Estimated by a model fitted to DFT

4H-SiC, Cl–Be complex (Cl_C–Be_C); ML-HSE06 (remark: shallow levels aren't counted); donor ionization energy (+1/0): 0.6 eV
h-BN (space group P63/mmc), Cd on B's site next to a vacancy of N; ML-HSE06 (remark: shallow levels aren't counted); (0/-1) thermodynamic transition level below the conduction band edge: 1.26 eV
GaAs, Fe–P complex (Fe_i–P_Ga); ML-predicted HSE06 (remark: shallow levels aren't counted); donor ionization energy (+1/0): 0.62 eV
cubic In2O3, Fe–Mg complex (Fe_i–Mg_In); ML-HSE06 (remark: shallow levels aren't counted); (+2/+1) thermodynamic transition level below the conduction band edge: 1.23 eV
beta-Si3N4, vacancy–La complex (Va_N–La_Si); ML-predicted HSE06 (remark: shallow levels aren't counted); (-1/-2) thermodynamic transition level below the conduction band edge: 1.82 eV
ceria (CeO2), La–Cl complex (La_Ce–Cl_O); ML-estimated HSE06 (remark: shallow levels aren't counted); (+2/0) thermodynamic transition level below the conduction band edge: 2.76 eV
sapphire (Al2O3), Fe–Be complex (Fe_Al–Be_Al); ML-estimated HSE06 (remark: shallow levels aren't counted); (-2/-3) thermodynamic transition level below the conduction band edge: 0.14 eV
α-quartz SiO2, K–Cu complex (K_i–Cu_i); surrogate HSE06 (remark: shallow levels aren't counted); (+3/+2) thermodynamic transition level below the conduction band edge: 6.84 eV
alpha-quartz GeO2, Sr–As complex (Sr_Ge–As_Ge); estimated HSE06 (remark: shallow levels aren't counted); (+2/+1) thermodynamic transition level below the conduction band edge: 4.83 eV
GaSb, Na–I complex (Na_i–I_Sb); ML-estimated HSE06 (remark: shallow levels aren't counted); (+3/+1) thermodynamic transition level below the conduction band edge: 0.46 eV
beta-Ga2O3, Cr–C complex (Cr_i–C_O); estimated HSE06 (remark: shallow levels aren't counted); (+2/+1) thermodynamic transition level below the conduction band edge: 1.58 eV
cubic Y2O3 (space group Ia-3, #206), vacancy–I complex (Va_Y–I_O); ML-estimated HSE06 (remark: shallow levels aren't counted); donor ionization energy (+1/0): 4.16 eV